Estimates, from a fitted model

Columns: ML-estimated band gap E_g [eV]; ML-estimated bulk modulus [GPa]; ML-estimated enthalpy of formation [eV/atom]
Cd0.48Ca0.52O (Fm-3m) is 3.32 125 -2.35
AlAs₀.₉₇N₀.₀₃ is 2.06 76 -0.59
Ag4PbS4 is 1.32 34.9 -0.18
Ca2NiMoO6 is 1.96 148 -2.51
Zn₀.₀₄Cd₀.₉₆S (P6₃mc) is 2.46 61 -0.79
Nd₀.₀₅Ga₁.₉₅O₃ is 5.01 185 -2.30
Eu2Ta2Cr2O11 is 2.61 171 -3.10
Mg₂Si₂SbP₂.₈₂As₀.₁₈ is 1.84 71 -0.43